Predictions of a model fitted to DFT for known or invented materials.

Mg2CdZnSe4 (I-42m), Mn on Mg's site, in the growth that favours it most by ML-r²SCAN+rVV10 with HSE06 band edges (remark: further charges may be stable) => formation energy with Fermi level in mid gap -0.10 eV